Estimated by a model fitted to DFT

formula; method; remark; work of separation [J/m²]
IrGe (001)/tungsten mononitride (10-10) stack; surrogate r2SCAN+rVV10; -; 1.35
silver chloride (100)/barium antimonate (10-12) stack; surrogate r2SCAN+rVV10; -; 0.7
LaMg (110)/LaCuO2 (11-20) stack; surrogate r2SCAN+rVV10; this method failed a lab check: work of separation; 1.39
neodymium (0001)/tungsten diselenide (0001) stack; surrogate r2SCAN+rVV10; this method failed a lab check: work of separation; 1.07
Ti-terminated titanium silicon carbide (0001) covered by chromium (110); surrogate r2SCAN+rVV10; this method has passed no lab check, and failed one on pairs that react; 4.24
barium trisulfide (101)/indium phosphide (111)A stack; surrogate r2SCAN+rVV10; -; 0.54
Pm-3m HoRh(111) on P63/mmc Ti3Al(0001); surrogate r2SCAN+rVV10; -; 3.91
aluminum (111)/Sr3GaN3 (0001) stack; surrogate r2SCAN+rVV10; this method failed a lab check: work of separation; 1.63
LaPb3 (111)/trigonal lanthanum oxide (0001) stack; surrogate r2SCAN+rVV10; this method failed a lab check: work of separation; 0.91
cobalt monoboride (110)/lanthanum scandate (001) stack; surrogate r2SCAN+rVV10; this method failed a lab check: work of separation; 2.4
PdHg (110)/CaMg2As2 (0001) stack; surrogate r2SCAN+rVV10; this method failed a lab check: work of separation; 1.18
δ-NbN (100)/Mn2Au (103) stack; surrogate r2SCAN+rVV10; -; 2.06
Fm-3m Rh(111) on I4122 CdAs2(100); surrogate r2SCAN+rVV10; this method failed a lab check: work of separation; 2.24
Pnma PtSi(011) on P-421m BaS3(101); surrogate r2SCAN+rVV10; this method failed a lab check: work of separation; 1.09
rhombohedral germanium telluride (11-20)/silver(III) oxide (010) stack; surrogate r2SCAN+rVV10; -; 3.06
LaNi2 (100)/SrNbO3 (101) stack; surrogate r2SCAN+rVV10; -; 2.11
Pt(001) on ZrSi(111) (FeB structure); surrogate r2SCAN+rVV10; this method has passed no lab check, and failed one on pairs that react; 5.13
YMg (110)/silicon (111) stack; surrogate r2SCAN+rVV10; this method failed a lab check: work of separation; 2.85
F-43m SiGe(110) on Fm-3m Mg2Sn(110); surrogate r2SCAN+rVV10; -; 1.43
LaGa2 (0001)/NdZn (111) stack; surrogate r2SCAN+rVV10; -; 2.27
PtSn2 (110)/NbGa3 (001) stack; surrogate r2SCAN+rVV10; -; 1.91
ferroelectric orthorhombic zirconia (100)/hexagonal cadmium selenide (11-20) stack; surrogate r2SCAN+rVV10; -; 0.49
R-3m LaSb5O12(10-14) on I4/mcm Ba3SiO5(112); surrogate r2SCAN+rVV10; -; 0.92
Fm-3m Ag(110) on Pn-3m Cu2O(111); surrogate r2SCAN+rVV10; this method failed a lab check: work of separation; 1.66
cubic cadmium sulfide (110)/magnesium silicon arsenide (101) stack; surrogate r2SCAN+rVV10; -; 0.97
dicobalt boride (110)/lanthanum oxytelluride (101) stack; surrogate r2SCAN+rVV10; this method failed a lab check: work of separation; 1.37
BaNbO3 (100)/orthorhombic cesium lead bromide (010) stack; surrogate r2SCAN+rVV10; this method failed a lab check: work of separation; 1.11
thorium(IV) nitride (0001)/molybdenum diselenide (0001) stack; surrogate r2SCAN+rVV10; -; 0.44
dimolybdenum carbide (101) covered by chromium (110); surrogate r2SCAN+rVV10; this method has passed no lab check, and failed one on pairs that react; 4.04
ytterbium (111)/BaO2H2 (001) stack; surrogate r2SCAN+rVV10; this method failed a lab check: work of separation; 0.94
trimolybdenum silicide (110)/magnesium tungstate (010) stack; surrogate r2SCAN+rVV10; this method failed a lab check: work of separation; 1.43
lanthanum oxysulfide (0001)/silica (110) (I-42d) stack; surrogate r2SCAN+rVV10; -; 2.55